Approximate values from a learned model for possibly hypothetical materials (not first-principles results)

When a N_O center in YAl3(BO3)4 (R32) is calculated with ML-hybrid DFT (HSE06) (remark: further charges may be stable), the (0/-) charge transition level above the VBM is 2.80 eV.
We ran ML-DFT (r2SCAN) on Ca4Sn2Cl3O3F3 (P1) and found that its effective mass of a hole (m*h) is 2.95 m_e.
We ran ML-DFT (r2SCAN) on In3GeO6 (Cmc21) and found that its modulus of elasticity in shear is 46.6 GPa.
When LaGe deposited on ZnO (000-1) is calculated with ML-r2SCAN with HSE06 band edges (remark: this method failed a lab check), the n-type SBH is -0.03 eV.
When amorphous TiO2-GeO2-Ta2O5 (molar ratio 53.1:33.9:13) is calculated with ML-r2SCAN with HSE06's shift (remark: a learned potential made the glass; this method failed a lab check), the predicted Eg (Tauc) is 4.36 eV.
We ran ML-hybrid DFT (HSE06) on AgNbPdSe4 (Cm) and found that its predicted VBM–CBM gap is 0.11 eV.
When Sc2Os5B4 (Pbam) is calculated with ML-DFT (r2SCAN), the E_form is -0.56 eV/atom.
We ran ML-DFT (r2SCAN) on the (101) surface of SrLa2S2F4 (I4/mmm) (from the bulk band edges) and found that its E_vac − E_VBM is 5.44 eV.
When NbIr3 on Cd2SeTe(001) is calculated with ML-r2SCAN with HSE06 band edges (remark: this method failed a lab check), the n-type SBH is 0.23 eV.
When La5MnFeIr (R3m) is calculated with ML-DFT (r2SCAN), the predicted VBM–CBM gap is 0.00 eV.
When MnTeS2 (P2/m) is calculated with ML-r2SCAN+rVV10, the predicted VBM–CBM gap is 0.00 eV.
When monolayer WSe2 on Ti2CCl2 is calculated with ML-r2SCAN+rVV10 with HSE06 band edges (remark: this method failed a lab check), the n-type SBH is 1.25 eV.